Within ML-DFT-r2SCAN, La2Pd4InLi3 (space group P-4m2) is found to have an absorption of a small sphere in water (700 to 1350 nm) of 5.52 μm²/μm³.
Ca16Fe3Ge14Sb2Pt21 (space group P21/m) was studied in ML-DFT-r2SCAN, where its absorption of a small sphere in water (700 to 1350 nm) equals 5.41 μm²/μm³.
Within ML-DFT-r2SCAN, Co3FeGa2Ti3ScZr2 (space group Pmm2) is found to have an absorption of a small sphere in water (700 to 1350 nm) of 4.28 μm²/μm³.
Rh2Zr3 (space group R-3m) was studied in ML-r2SCAN+rVV10, where its absorption of a small sphere in water (700 to 1350 nm) equals 4.64 μm²/μm³.
Cu2ZnSe3 (space group P-3m1) was studied in ML-DFT-r2SCAN, where its absorption of a small sphere in water (700 to 1350 nm) equals 13.9 μm²/μm³.
Within ML-DFT-r2SCAN, DySiSn (space group I4/mmm) is found to have an absorption of a small sphere in water (700 to 1350 nm) of 5.33 μm²/μm³.
Within ML-r2SCAN+rVV10, Pa6BiTe3S2 (space group C2/m) is found to have an absorption of a small sphere in water (700 to 1350 nm) of 7.69 μm²/μm³.
Zn5Cu3Ca2 (space group Ibam) was studied in ML-DFT-r2SCAN, where its absorption of a small sphere in water (700 to 1350 nm) equals 2.54 μm²/μm³.